Estimates, from a fitted model

For each compound: ML-estimated E_g [electron-volts]; ML-estimated linear thermal expansion coefficient [ppm/K]; ML-estimated room-temperature thermal conductivity [W/(cm K)]
CuIn0.19Ga0.81S1.88Se0.12, 2.13 8.7 0.0297
Pb0.8Co0.2Cl2, 3.49 24.2 0.0059
Ge0.75Mn0.25O, 2.39 9.8 0.0272
TiBa2Te4, 0.57 18.9 0.0057
tetragonal Ba1.6Sr0.4ZnAg2S2O2 (I4/mmm, No. 139), 2.25 15.6 0.0107
Sr2.99Ba0.01V2S4O16, 2.69 14.6 0.0185
FeI1.6Cl0.4, 4.52 20.7 0.0128
hexagonal ZnCe3AlS7 (P63, No. 173), 2.42 11.0 0.0115
Co0.17As2Ru0.83, 0.58 8.8 0.076
Mg3Sb0.99Bi1.01, 0.16 20.5 0.0135
Ni2Sn3O3, 1.03 12.6 0.108
CuTa2Rb3O11, 2.33 24.1 0.0149
AlCaNaCl6, 7.08 26.1 0.0131
CuSb0.26Bi0.74S2, 1.03 11.6 0.0056
HfS6P1.97Ge0.03, 2.43 16.7 0.0252
Pb0.98Co0.02O2, 1.65 4.6 0.101
Zn0.93Hg0.07Se, 2.16 7.6 0.0391
SnLiAsS4, 2.09 18.8 0.0113
KNbS2O7, 3.73 24.1 0.0188
Pt1.3Ti0.7O4, 1.81 5.1 0.156
Sr0.04Ba0.96Zn2Sb2, 0.04 17.4 0.0143
InSrAsTe, 1.11 12.7 0.0139
Nd0.01Ba1.802H2.618Br, 3.03 20.3 0.0187
Y3BrO4, 5.70 10.6 0.0478